Estimated by a model fitted to DFT

1. rock-salt NiO (100) with a cubic NiAl (110) overlayer: ML-r2SCAN+rVV10 (remark: this method failed a lab check: work of separation) work of separation 1.38 J/m2